crystal & symmetry & functional & interband ε2 (2 eV) \\
\hline
HfSiBi & P4/nmm & ML-DFT (r2SCAN) & 18.1 \\